At the ML-r²SCAN level, orthorhombic InCdAg (110) (Pmmm) shows a workfunction of 4.05 eV.